README: all listed values are machine-learned estimates of what the stated method would give and should not be cited as calculations or measurements. Some random noise has been added.

Within estimated r2SCAN, the minimum segregation energy (interface minus semiconductor interior, at the most favourable site) for an interstitial Ta atom at the Si(111) face beneath a layer of Au3Zn (remark: an idealized interface) comes to -1.46 eV.
For a system consisting of the As-on-Si substitution at an interface site in the amorphous HfSiO4/Si(001) stack (remark: an idealized interface; a learned potential made the glass), the estimated r2SCAN minimum segregation energy (interface minus semiconductor interior, at the most favourable site) is about -0.9 eV.
For HfSi(111) (FeB structure) covered first with Cl at 0.32 monolayer coverage and then with TiN(001) (remark: not checked against measurements), we find the estimated r2SCAN relaxed interfacial work of separation to be 0.5 J/m2.
[estimated r2SCAN] The interfacial dopant segregation energy for the O_i defect at an interface site in the CuSe2 (relaxed from COD 4105298)/Si(001) stack (remark: an idealized interface) is -0.4 eV.
